Surrogate-model predictions

P63/mmc Nb2GaC(0001) on Pa-3 PdAs2(111) | ML-predicted r2SCAN+rVV10 | work of separation W_sep 3.9 J m-2
Li2Te(111) with a TaSi2(10-11) overlayer | ML-predicted r2SCAN+rVV10 (remark: this method failed a lab check: work of separation) | work of separation W_sep 0.7 J m-2
RhSi(100) with a V3S(110) overlayer | ML-predicted r2SCAN+rVV10 | work of separation W_sep 2.9 J m-2
RuAl(100) with a NbO(100) overlayer | ML-predicted r2SCAN+rVV10 | work of separation W_sep 7.1 J m-2
MoB(001) with a ZrSiSe(001) overlayer | ML-predicted r2SCAN+rVV10 | work of separation W_sep 0.7 J m-2
Pm-3m Ba3SnO(110) on P4mm PbTiO3(100) | ML-predicted r2SCAN+rVV10 (remark: this method failed a lab check: work of separation) | work of separation W_sep 1 J m-2
VFeSb(100) with a HoS(100) overlayer | ML-predicted r2SCAN+rVV10 (remark: this method failed a lab check: work of separation) | work of separation W_sep 1.7 J m-2
P21/m TiS3(001) on C2/c BiVO4(010) | ML-predicted r2SCAN+rVV10 | work of separation W_sep 0.3 J m-2
Cs2TeBr6(100) with a TaO2(110) overlayer | ML-predicted r2SCAN+rVV10 (remark: this method failed a lab check: work of separation) | work of separation W_sep 0.6 J m-2
Fm-3m Rh(110) on R-3c LaAlO3(11-20) | ML-predicted r2SCAN+rVV10 (remark: this method failed a lab check: work of separation) | work of separation W_sep 1.8 J m-2
HfSe3(10-1) with an YNi2(110) overlayer | ML-predicted r2SCAN+rVV10 (remark: this method failed a lab check: work of separation) | work of separation W_sep 2.8 J m-2
Im-3m Nb(110) on Fm-3m Mg2Si(110) | ML-predicted r2SCAN+rVV10 (remark: this method failed a lab check: work of separation) | work of separation W_sep 3 J m-2
KBrO3(11-20) with a Cs2P3(111) overlayer | ML-predicted r2SCAN+rVV10 | work of separation W_sep 0.5 J m-2
Y2BiO2(001) with an YGe3(010) overlayer | ML-predicted r2SCAN+rVV10 | work of separation W_sep 3.2 J m-2
K2PtS2(011) with a TaAs(101) overlayer | ML-predicted r2SCAN+rVV10 (remark: this method failed a lab check: work of separation) | work of separation W_sep 0.6 J m-2
Ca(111) with a LaPb3(111) overlayer | ML-predicted r2SCAN+rVV10 | work of separation W_sep 1.4 J m-2